- monoclinic Ba2ZnAu3 [Cm]: ML-r²SCAN real part of the dielectric function at 633 nm -2.8